All results below come from a machine-learned surrogate that estimates what the named method would give; none is a calculation or measurement. Some random noise has been added.

Question: For one La atom in place of a host Si atom and one N atom in place of a host Ge atom on neighbouring sites in SiGe (F-43m) (remark: all defects neutral), what is the pair binding energy in ML-predicted HSE06? Answer: 3.38 eV.
With ML-predicted HSE06, the interstitial-to-cluster binding energy for an extra Hf atom between lattice sites trapped by the vacancy-centred N3V cluster in silicon (remark: all defects neutral) is 2.2 eV.
Note that the ML-predicted HSE06 pair binding energy (neutral charge states, negative if unbound) for the Re-on-Si substitution next to the Fe-on-Si substitution in SiGe (F-43m) is 0.4 eV.
The sequential binding energy (energy with which the preformed neutral cluster holds one further neutral interstitial) for Si (Fd-3m) containing one Au atom in an interstitial position attached to a dopant-vacancy complex of composition Sn4V, according to ML-predicted HSE06, is about 2.7 eV.
For the pairing energy (isolated neutral defects minus neutral pair, positive if bound) of one Zr atom in an interstitial position and a single Ni interstitial in adjacent positions in the germanium lattice, ML-predicted HSE06 yields 0.8 eV.
If you need the pair binding energy (neutral charge states, negative if unbound) for a single Sc atom replacing Si with vanadium on the Si sublattice as its nearest neighbour in SiGe, ordered as zinc blende (the real alloy is random), ML-predicted HSE06 gives about 1.7 eV.
We consider the nearest-neighbour pair of a single Ni interstitial and S occupying one Si site in silicon, for which the ML-predicted HSE06 neutral-state binding energy is 0.4 eV.
According to ML-predicted HSE06, the overall cluster binding energy (all species neutral, positive when more stable than the fully separated parts) for the vacancy-dopant cluster Ga2Zn2V in Ge equals 2.9 eV.
For the first-neighbour pair formed by the N_i defect and the H-on-Ge substitution in germanium (remark: all defects neutral), we find the ML-predicted HSE06 defect-pair binding energy to be 2.6 eV.
For Na at an interstitial site adjacent to substitutional W on the Si site in Si (Fd-3m), the binding energy (cost of moving the two defects far apart, all species neutral) at the ML-predicted HSE06 level of theory is 0.98 eV.
Question: For the Zn_Si substitutional defect with an interstitial N atom as its nearest neighbour in SiGe, ordered as zinc blende (the real alloy is random), what is the neutral-state binding energy in ML-predicted HSE06? Answer: about 1.1 eV.
